Estimates for ideal, clean interfaces

compound, theory, remark, ideal work of separation (W_sep) [J/m²]
YZn(110) (Pm-3m)/TaP(101) (I4_1md), ML-predicted r²SCAN+rVV10, -, 3
Ti2AlN(0001) (P6_3/mmc)/YAlO3(001) (Pnma), ML-predicted r²SCAN+rVV10, this method failed a lab check: work of separation, 2.35
Pm-3m ThRh3(110) on P21/m TiS3(001), ML-predicted r²SCAN+rVV10, this method failed a lab check: work of separation, 2.19
V(110) (Im-3m)/YB12(110) (Fm-3m), ML-predicted r²SCAN+rVV10, -, 5.84